Machine-learning estimates, not calculations

Compound & Functional & Remark & W_sep [J/m²] \\
\hline
TiAlN2(110) [rock salt (100)] on a RbCl(100) substrate & surrogate r²SCAN+rVV10 & this method failed a lab check: work of separation & 0.36 \\
Fe3Si(110) on a TaS3(10-2) substrate & surrogate r²SCAN+rVV10 & - & 1.53 \\
LiI(100) on a SiC(110) (F-43m) substrate & surrogate r²SCAN+rVV10 & - & 0.4 \\
TaIr3(100) on a Zr(10-10) substrate & surrogate r²SCAN+rVV10 & - & 5.91 \\
KYS2(0001) on a Bi2O2S(021) substrate & surrogate r²SCAN+rVV10 & - & 0.69 \\
Hf(0001) on a NdGa2(10-12) substrate & surrogate r²SCAN+rVV10 & - & 2.84 \\
R-3m YOF(0001) on Cmcm BaPdS2(110) & surrogate r²SCAN+rVV10 & - & 0.3 \\
Mo3Si(110) on a LaBi(100) substrate & surrogate r²SCAN+rVV10 & - & 2.11 \\